Estimated by a model fitted to DFT

Within ML-predicted HSE06, interstitial Na beside P in place of one Zr atom in Hf0.5Zr0.5O2 in hafnia's polar orthorhombic form, with Hf and Zr in alternate (001) planes (remark: shallow levels aren't counted) is found to have a charge transition level (0/-2) below the conduction band minimum of 0.89 eV. Within ML-predicted HSE06, a complex of Ba replacing a Zr atom and Ni replacing a Zr atom in ZrSiO4 in I41/amd is found to have a reaction energy gain for Ba_Zr(0) + Ni_Zr(0) → Ba_Zr–Ni_Zr(0) of 1.28 eV. A single Ge atom replacing C adjacent to the Be interstitial in cubic diamond (C) was studied in ML-predicted HSE06 (remark: shallow levels aren't counted), where its distance of the +1/0 level below the conduction band equals 2.04 eV. Within surrogate HSE06, a single Cl interstitial next to substitutional Mg on the Zr site in monoclinic ZrO2 (remark: shallow levels aren't counted) is found to have a E(-1/-2) − E_VBM of 2.93 eV. Within ML-estimated HSE06, P on Ge's site next to interstitial Fe in germanium is found to have a charge-conserving binding energy for P_Ge(+1) + Fe_i(0) → P_Ge–Fe_i(+1) of 0.06 eV. Within ML-estimated HSE06, F at an interstitial site in the first coordination shell of Li on the B sublattice in hexagonal BN (remark: shallow levels aren't counted) is found to have a 0/-1 level, VBM-referenced of 1.53 eV. Within surrogate HSE06, substitutional In on the Ga site directly beside one Cr atom in an interstitial position in wurtzite GaN (remark: shallow levels aren't counted) is found to have a E(+2/+1) − E_VBM of 1.66 eV. Substitutional Zr on the Zn sublattice diffusing with a Zn vacancy carrying total charge 0 in ZnTe (zinc-blende) was studied in ML-predicted r2SCAN, where its migration barrier equals 1.47 eV. Within ML-predicted HSE06, Si on Hf's site next to interstitial Mn in polar orthorhombic HfO2 is found to have a pair binding energy at total charge +1 of 1.4 eV. Within surrogate HSE06, an interstitial Fe atom and Cu at an interstitial site on neighbouring sites in α-quartz SiO2 (remark: shallow levels aren't counted) is found to have a thermodynamic +2/+1 level above the valence band of 2.98 eV. Within surrogate HSE06, a complex of the Cu_i defect and an extra Na atom between lattice sites at nearest-neighbour separation in diamond cubic Si in Fd-3m (remark: shallow levels aren't counted) is found to have a transition level above valence band (+2/+1) of 0.63 eV. Within surrogate HSE06, Li substituting for Al paired with Y on the Al sublattice at nearest-neighbour distance in alpha-Al2O3 in R-3c (remark: shallow levels aren't counted) is found to have a CBM-referenced depth of ε(+2/+1) of 7.8 eV. S on N's site next to a vacancy of N in Si2N2O in Cmc21 was studied in estimated HSE06 (remark: shallow levels aren't counted), where its transition level above valence band (+1/0) equals 2.36 eV. An interstitial Cr atom as a nearest neighbour of In on the C sublattice in 4H-SiC in P63mc was studied in ML-HSE06, where its binding energy (positive if they attract) (Fermi level at the valence band's top) equals -0.11 eV. Ba on Mo's site next to C on S's site in bulk 2H-MoS2 was studied in ML-predicted HSE06, where its stabilization energy of the pair in Ba_Mo(-1) + C_S(0) → Ba_Mo–C_S(-1) equals 1.28 eV. A complex of an arsenic atom occupying an aluminum site and an aluminum vacancy in 2H-AlN was studied in estimated HSE06 (remark: shallow levels aren't counted), where its ε(-1/-3) referenced to the valence band edge equals 4.64 eV.